Machine-learning estimates, not calculations

At the estimated r2SCAN+rVV10 level, Sn (101)/CaZn₂P₂ (0001) (remark: this method failed a lab check: work of separation) shows a work of separation per unit area of 0.7 J/m2.
According to estimated r2SCAN+rVV10, Ni (001) on α-silicon nitride-structured Si₃N₄ (0001) (remark: this method failed its lab check) has an interface separation energy of 2.96 J/m2.
At the estimated r2SCAN+rVV10 level, HfRu (111)/SrPd₂ (100) shows a work of separation per unit area of 3.04 J/m2.
At the estimated r2SCAN+rVV10 level, Sr₃SnO (100)/NaNO₃ (101̄4) (remark: this method failed a lab check: work of separation) shows a work of separation per unit area of 1.99 J/m2.
According to estimated r2SCAN+rVV10, YZn (110)/LiH (100) (remark: this method failed a lab check: work of separation) has a work of separation per unit area of 0.7 J/m2.
According to estimated r2SCAN+rVV10, Cmcm BaPd(010) on Pm-3m PrHg(100) has a work of separation per unit area of 1.19 J/m2.
According to estimated r2SCAN+rVV10, V₃Sn (110)/Re (101̄0) has a work of separation per unit area of 5.94 J/m2.
At the estimated r2SCAN+rVV10 level, P42/mnm IrO2(101) on I4/mmm Sr2ZnN2(110) (remark: this method failed a lab check: work of separation) shows a work of separation per unit area of 2.06 J/m2.